Ni2InAlO5 (P1, triclinic), (101)-oriented surface | ML-r2SCAN | ionization energy 5.10 eV